Estimated by a model fitted to DFT

## tetragonal Nb4O5(100)/hexagonal Hf5Ge3(10-10) stack
ML-r2SCAN+rVV10 results
work of separation: 3.63 J/m²